Estimates for ideal, clean interfaces

TaSi$_2$ (10-10) (P6$_4$22)/PdGa (100) (P2$_1$3) junction; ML-r²SCAN+rVV10; work of separation: 2.91 J/m²
MnGa (001) (P4/mmm)/PtSi (011) (Pnma) junction; ML-r²SCAN+rVV10; work of separation: 3.1 J/m²
NbAs (001) (I4$_1$md)/In$_2$Ge$_2$O$_7$ (111) (C2/m) junction; ML-r²SCAN+rVV10 (remark: this method failed a lab check: work of separation); work of separation: 3.12 J/m²
NiTe$_2$ (0001) (P-3m1)/NbSb$_2$ (001) (C2/m) junction; ML-r²SCAN+rVV10; work of separation: 1.83 J/m²
Ti$_3$O (10-10) (P-31c)/Ir (100) (Fm-3m) junction; ML-r²SCAN+rVV10; work of separation: 5.79 J/m²
Mg (0001) (P6$_3$/mmc)/HfB$_2$ (10-11) (P6/mmm) junction; ML-r²SCAN+rVV10; work of separation: 2.23 J/m²
Na (110) (Im-3m)/NiAs (10-10) (P6$_3$/mmc) junction; ML-r²SCAN+rVV10; work of separation: 1.5 J/m²
NbIr (100) (P4/mmm)/BaMg$_2$Sb$_2$ (10-11) (P-3m1) junction; ML-r²SCAN+rVV10 (remark: this method failed a lab check: work of separation); work of separation: 2.25 J/m²
Cmc21 MoP2(010) on P63/mmc Ti(10-11); ML-r²SCAN+rVV10; work of separation: 4.71 J/m²
In$_2$Si$_2$O$_7$ (010) (C2/m)/YAlO$_3$ (001) (Pnma) junction; ML-r²SCAN+rVV10; work of separation: 1.78 J/m²
Fm-3m YH2(111) on P63/mmc Li3P(10-10); ML-r²SCAN+rVV10 (remark: this method failed a lab check: work of separation); work of separation: 0.72 J/m²
SnO (001) (P4/nmm)/CuInO$_2$ (11-20) (R-3m) junction; ML-r²SCAN+rVV10; work of separation: 0.61 J/m²
ZrB$_{12}$ (110) (Fm-3m)/MgTe (11-20) (P6$_3$mc) junction; ML-r²SCAN+rVV10 (remark: this method failed a lab check: work of separation); work of separation: 1.24 J/m²
Cu$_2$CdGeTe$_4$ (001) (I-42m)/CdS (100) (F-43m) junction; ML-r²SCAN+rVV10; work of separation: 1.2 J/m²
PtSi (100) (Pnma)/SrHCl (001) (P4/nmm) junction; ML-r²SCAN+rVV10 (remark: this method failed a lab check: work of separation); work of separation: 0.36 J/m²
SrSn$_2$As$_2$ (0001) (R-3m)/CrSBr (001) (Pmmn) junction; ML-r²SCAN+rVV10 (remark: this method failed a lab check: work of separation); work of separation: 0.29 J/m²